Estimates for ideal, clean interfaces

Crystal, Functional, Remark, Result
HfO2(001) (P42/nmc)/Cs2TeCl6(110) (Fm-3m) junction, ML-predicted r2SCAN+rVV10, -, work of separation (WoS) 0.4 J m⁻²
KBr(001) with a Rh(001) overlayer, ML-predicted r2SCAN+rVV10, this method failed a lab check: a work of adhesion's change between two substrates, interfacial cleavage energy 0.6 J m⁻²
Y2SiO5(001) with a Be(0001) overlayer, ML-predicted r2SCAN+rVV10, this method failed a lab check: a work of adhesion's change between two substrates, interfacial cleavage energy 1.1 J m⁻²
AgLaOS(001) (P4/nmm)/ZnS(110) (F-43m) junction, ML-predicted r2SCAN+rVV10, -, work of separation (WoS) 0.8 J m⁻²
R-3m LiRhO2(10-14) on I-42d AgAlTe2(101), ML-predicted r2SCAN+rVV10, -, work of separation (WoS) 1 J m⁻²
Ac(111) (Fm-3m)/LiF(100) (Fm-3m) junction, ML-predicted r2SCAN+rVV10, this method failed a lab check: work of separation, work of separation (WoS) 0.3 J m⁻²
Cu3Al(100) (Pmmn)/BaMg2As2(0001) (P-3m1) junction, ML-predicted r2SCAN+rVV10, this method failed a lab check: work of separation, work of separation (WoS) 1.2 J m⁻²
SmRh(100) (Pm-3m)/MnIr(112) (P4/mmm) junction, ML-predicted r2SCAN+rVV10, -, work of separation (WoS) 4.2 J m⁻²
C2/m Hf2Te(100) on F-43m CdS(110), ML-predicted r2SCAN+rVV10, this method failed a lab check: work of separation, work of separation (WoS) 1.3 J m⁻²
Mo(100) (Im-3m)/VTc(111) (Pm-3m) junction, ML-predicted r2SCAN+rVV10, -, work of separation (WoS) 5.2 J m⁻²
Nb5Se4(100) (I4/m)/CuInS2(110) (I-42d) junction, ML-predicted r2SCAN+rVV10, this method failed a lab check: work of separation, work of separation (WoS) 0.4 J m⁻²
Nb3Sn(100) (Pm-3n)/Co2B(211) (I4/mcm) junction, ML-predicted r2SCAN+rVV10, -, work of separation (WoS) 3.9 J m⁻²
Pnma SrHfO3(010) on Pnma CaZrO3(010), ML-predicted r2SCAN+rVV10, -, work of separation (WoS) 3.1 J m⁻²
Sr2NBr(10-14) (R-3m)/BaTiO3(210) (P4mm) junction, ML-predicted r2SCAN+rVV10, -, work of separation (WoS) 2.2 J m⁻²
I4/mcm CoSn2(100) on Fm-3m HfC(100), ML-predicted r2SCAN+rVV10, -, work of separation (WoS) 1.5 J m⁻²
SnNb2O6(100) (C2/c)/MgTiO3(01-12) (R-3) junction, ML-predicted r2SCAN+rVV10, -, work of separation (WoS) 0.7 J m⁻²
BaPd(111) (Cmcm)/SnO(001) (P4/nmm) junction, ML-predicted r2SCAN+rVV10, this method failed a lab check: work of separation, work of separation (WoS) 0.8 J m⁻²
CoGe(110) (C2/m)/CoPt(101) (P4/mmm) junction, ML-predicted r2SCAN+rVV10, -, work of separation (WoS) 3.2 J m⁻²
Fd-3m LaRu2(111) on P4/mmm CoPt(101), ML-predicted r2SCAN+rVV10, -, work of separation (WoS) 3.4 J m⁻²
Im-3m Na(110) on P63/mmc Ti3AlC2(0001), ML-predicted r2SCAN+rVV10, -, work of separation (WoS) 1.3 J m⁻²
CeO2(111) with an Ag(001) overlayer, ML-predicted r2SCAN+rVV10, this method failed a lab check: a work of adhesion's change between two substrates, interfacial cleavage energy 0.9 J m⁻²
YSi(010) (Cmcm)/Co2MnSi(110) (Fm-3m) junction, ML-predicted r2SCAN+rVV10, -, work of separation (WoS) 2.6 J m⁻²
Fm-3m Fe3Al(100) on Cmcm ZrSi2(010), ML-predicted r2SCAN+rVV10, -, work of separation (WoS) 4.5 J m⁻²
I41/a SrAu2O4(110) on P42/mnm GeO2(101), ML-predicted r2SCAN+rVV10, -, work of separation (WoS) 1.9 J m⁻²
Fm-3m K2SnCl6(110) on Fd-3m Ge(110), ML-predicted r2SCAN+rVV10, -, work of separation (WoS) 0.7 J m⁻²
Fm-3m Pd(100) on P-31m Ta2N(0001), ML-predicted r2SCAN+rVV10, -, work of separation (WoS) 6 J m⁻²
NbSi2(0001) (P6222)/MoN(10-10) (P63mc) junction, ML-predicted r2SCAN+rVV10, -, work of separation (WoS) 3.3 J m⁻²
Ti3AlN(100) (Pm-3m)/TaN(11-20) (P-62m) junction, ML-predicted r2SCAN+rVV10, -, work of separation (WoS) 4.2 J m⁻²
Ti3AlC2(0001) (P63/mmc)/ZrRh3(111) (Pm-3m) junction, ML-predicted r2SCAN+rVV10, -, work of separation (WoS) 4.7 J m⁻²
P42/mnm RuO2(100) on P6222 CrSi2(10-10), ML-predicted r2SCAN+rVV10, this method failed a lab check: work of separation, work of separation (WoS) 4 J m⁻²
TiCoSb(110) (F-43m)/MgWO4(110) (P2/c) junction, ML-predicted r2SCAN+rVV10, -, work of separation (WoS) 1 J m⁻²
MnPt(001) (P4/mmm)/NbB(010) (Cmcm) junction, ML-predicted r2SCAN+rVV10, -, work of separation (WoS) 4.3 J m⁻²